Estimates, from a fitted model

ML-estimated fundamental gap [eV]
potassium cesium cadmium selenide (K0.04Cs1.96CdSe2) = 3.0
Eu9Gd4I3Br4O16 = 2.3
HgGeSCl = 2.4
rubidium tin lead iodide (Rb4Sn3PbI12) = 1.3
aluminum gallium nitride (Al0.06Ga0.94N) = 3.4
GaSe0.98S0.02 = 2.1
beryllium magnesium oxide (Be0.85Mg0.15O) = 9.4
I4/mmm PbRuO2Br = 1.2